hexagonal (SF3)(YF4) (P63mc, no. 186)
functional: ML-r2SCAN+rVV10
magnetic moment: 0.000 μB per atom

Cs2K2ZnInBr9 (P63/m)
functional: ML-r2SCAN+rVV10
magnetic moment: 0.000 μB per atom